## hexagonal yttrium in P6/mmm, Pd as a dilute alloying solute
ML-r2SCAN results
solution energy relative to the elemental solute: -1.02 eV

## amorphous Ba51Ta45Si4 oxynitride with 50% N
ML-r²SCAN+rVV10 results
remark: a learned potential made the glass
density (d): 6.68 g/cc

## aluminum phosphide (110) with a tin overlayer
ML-r2SCAN results
specific interface energy γ_i: 0.77 J/m2

## tetragonal vanadium phosphide in I4_1md, (110) surface plane
ML-r2SCAN results
electron work function: 4.23 eV

## nickel(111)/lithium oxide (111) interface
ML-r²SCAN+rVV10 with HSE06 band edges results
φ_Bn: 5.03 eV

## Tb7Ag3Te12 in P1
ML-r2SCAN results
mean κ_lat at 300 K with no phonon–isotope scattering (r2SCAN phonon BTE): 0.81 W m-1 K-1

## triclinic C7H7NS4Nb in P-1
ML-r²SCAN+rVV10 results
m_h*: 8.2 mₑ

## melt-quenched amorphous Si0.76Lu0.24OxNy (N/(N+O) = 0.39)
ML-r²SCAN with HSE06's shift results
remark: a learned potential made the glass; this method failed a lab check
estimated Tauc band gap: 4.94 eV

## boron arsenide (001) with a LaGa2 overlayer
ML-r²SCAN with HSE06 band edges results
remark: this method failed a lab check
φ_Bn: 1.14 eV

## orthorhombic copper(II) tantalate in Imm2
ML-r2SCAN results
m_h*: 4.7 mₑ

## MgZr5In3 in P63/mmc, (11-21) surface
ML-r2SCAN results
surface formation energy: 1.54 J/m2

## Na7Se2I3 in I4/mmm
ML-r2SCAN results
CBM effective mass: 0.28 mₑ

## non-crystalline 43.2Bi₂O₃-40SiO₂-16.8Al₂O₃ (mol%)
ML-r2SCAN results
remark: a learned potential made the glass
DC dielectric constant: 15.8

## amorphous Ta78K22 oxide
ML-r2SCAN results
remark: a learned potential made the glass
DC dielectric constant: 16.6

## KGe3P3 in Pmc21
ML-r2SCAN results
remark: without LO-TO splitting
highest-frequency Γ mode without LO–TO splitting: 391 cm-1

## interface of barium stannate with LaAl0.5Y0.5O3, coherently strained to (001)-oriented PrScO3
an ML model of a dielectric-dependent hybrid with spin–orbit coupling results
remark: this method failed a lab check
conduction band lineup (LaAl0.5Y0.5O3 measured from BaSnO3): 3.74 eV